# Output of a DFT surrogate for materials that may not exist

| Crystal | Method | Remark | Ec − EF at the interface [eV] |
|---|---|---|---|
| h-BN monolayer on a Ru(11-20) electrode | ML-r2SCAN+rVV10 with HSE06 band edges | this method failed a lab check | 2.25 |